Estimates, from a fitted model

ML-estimated tensile modulus of YAl0.1B1.9C2 is 242 GPa at RT.
Ba2CdN2 sample notes — ML-estimated modulus of elasticity should be 64 GPa.
Ge2V's ML-estimated elastic modulus is 260 gigapascals.